Surrogate-model predictions

Compound & Theory & Remark & Result \\
\hline
monoclinic Co$_{2}$Al$_{9}$(101)/SnSe(100) [Pnma] stack & ML-estimated r²SCAN+rVV10 & this method failed a lab check: work of separation & interface separation energy 1.25 J/m^2 \\
orthorhombic CrB(021)/orthorhombic TiSi(210) stack & ML-estimated r²SCAN+rVV10 & - & interface separation energy 4.51 J/m^2 \\
hcp Er(0001)/L10 MnPt(101) stack & ML-estimated r²SCAN+rVV10 & - & interface separation energy 3.32 J/m^2 \\
cubic PrB$_{6}$(111)/hexagonal YB$_{2}$(11$\bar{2}$0) stack & ML-estimated r²SCAN+rVV10 & - & interface separation energy 2.4 J/m^2 \\
monoclinic Ni$_{3}$Sn$_{4}$(20$\bar{1}$)/hexagonal MnTe(0001) stack & ML-estimated r²SCAN+rVV10 & this method failed a lab check: work of separation & interface separation energy 1.26 J/m^2 \\
hcp Lu(0001)/fluorite-type PrH$_{2}$(111) stack & ML-estimated r²SCAN+rVV10 & - & interface separation energy 1.81 J/m^2 \\
antiperovskite Ti$_{3}$InN(111)/hexagonal PdTe(10$\bar{1}$0) stack & ML-estimated r²SCAN+rVV10 & - & interface separation energy 2.56 J/m^2 \\
Zr-ended CaZrO$_{3}$(010) (orthorhombic perovskite structure) covered by Ba(110) & ML-estimated r²SCAN+rVV10 & this method failed a lab check: a work of adhesion's change between two substrates & work of interfacial separation per unit area 1.15 J/m^2 \\
fcc Au(110)/hexagonal Re(10$\bar{1}$0) stack & ML-estimated r²SCAN+rVV10 & - & interface separation energy 3.24 J/m^2 \\
monoclinic Ni$_{3}$Sn$_{4}$(001)/tetragonal CuAl$_{2}$(110) stack & ML-estimated r²SCAN+rVV10 & - & interface separation energy 2.07 J/m^2 \\
tetragonal Sn(110)/γ′-Cu$_{3}$Al(100) stack & ML-estimated r²SCAN+rVV10 & - & interface separation energy 1.84 J/m^2 \\
tetragonal HfSiS(001)/hexagonal Pd$_{2}$Ge(11$\bar{2}$1) stack & ML-estimated r²SCAN+rVV10 & - & interface separation energy 0.86 J/m^2 \\
orthorhombic Zr$_{3}$AlN(021)/CsCl-type SmRh(100) stack & ML-estimated r²SCAN+rVV10 & - & interface separation energy 4.31 J/m^2 \\
fcc Pt(110)/cubic Ag$_{2}$O(100) stack & ML-estimated r²SCAN+rVV10 & this method failed a lab check: work of separation & interface separation energy 2.81 J/m^2 \\
L12 Ni$_{3}$Si(110)/cubic HoTl(110) stack & ML-estimated r²SCAN+rVV10 & - & interface separation energy 3.45 J/m^2 \\
LaInO$_{3}$(100) (orthorhombic perovskite structure) covered by Pt(001) & ML-estimated r²SCAN+rVV10 & this method failed a lab check: a work of adhesion's change between two substrates & work of interfacial separation per unit area 1.89 J/m^2 \\